According to ML-DFT (r2SCAN), Ti2Pd2Pt in Cmcm has a cohesion energy of 5.43 eV/atom.